These calculated values have been blurred a little, so none is exact.

Within approximate r2SCAN, the upper bound on the 3D migration barrier for tantalum hopping between interstitial positions in ZrSiO4 (zirconium orthosilicate) (I41/amd, No. 141, zircon-type, q=+2, unpaired electrons: 1) comes to 2.69 eV.
With approximate r2SCAN, the upper bound on the 3D migration barrier for aluminum-vacancy-assisted migration of aluminum-site indium in AlN (aluminium nitride) (P63mc, No. 186, wurtzite, q=-3) is about 2.65 eV.
We report the approximate r2SCAN upper bound on the 3D migration barrier for arsenic hopping between interstitial positions in SnO (stannous oxide) (P4/nmm, No. 129, tetragonal, q=-1) as about 2.0 eV.
If you need the upper bound on the 3D migration barrier for tantalum hopping between interstitial positions in Ga2O3 (gallia) (C2/m, No. 12, β-phase, q=+5) (remark: In r2SCAN a form with the displaced host atom further from the guest, or the host further rearranged, lies up to 0.3 eV below the lowest compact form; The r2SCAN search in 240 sites also met a path whose top is at only about 1.6 eV), approximate r2SCAN gives 2.5 eV.
We consider chromium hopping between interstitial positions in HfO2 (hafnium dioxide) (Pca21, No. 29, polar orthorhombic, q=+3, unpaired electrons: 3), for which the approximate r2SCAN upper bound on the 3D migration barrier is 4.06 eV.
